Properties predicted by machine learning for materials that may not exist (not simulated directly):

Formula & Symmetry & Theory & LSPR quality factor −ε′/ε″ (λ = 633 nm) \\
\hline
CeHfFe3Hg3 & P63/mmc & ML-r²SCAN & 0.14 \\
In$_4$AgPd$_2$Cu & R$\bar{3}$m & ML-r²SCAN & 0.60 \\
NiPd$_2$Sc$_6$ & Immm & ML-r²SCAN & 0.17 \\
Ag$_8$Co$_5$Zn$_2$Ba$_5$ & P1 & ML-r²SCAN & 0.23 \\
PtRuSc$_7$Mg$_5$ & C2/m & ML-r²SCAN & 0.23 \\
Sr2Pd3RhAs4 & P-4m2 & ML-r²SCAN & 0.62 \\
Bi$_2$SnGa$_9$ & P4/mmm & ML-r²SCAN & 1.47 \\
GaAuPtSi & Pmn2$_1$ & ML-r²SCAN & 0.05 \\
Rh$_{10}$Zr$_{15}$Lu & Fm$\bar{3}$m & ML-r²SCAN & 0.08 \\
InCuPdBa & R3m & ML-r²SCAN & 0.80 \\
Au$_9$Sn$_2$LaCa$_2$Ba$_8$ & I$\bar{4}$ & ML-r²SCAN & 0.43 \\
SnGa$_5$Ag & P4/mmm & ML-r²SCAN & 1.66 \\
Sn$_3$SbAs$_2$ & Fmm2 & ML-r²SCAN+rVV10 & 0.15 \\
ZnPtYGe$_2$ & I$\bar{4}$m2 & ML-r²SCAN & 0.03 \\
SnFePa & F$\bar{4}$3m & ML-r²SCAN & 0.00 \\
Li$_5$Y$_4$Ca & R$\bar{3}$m & ML-r²SCAN & 0.62 \\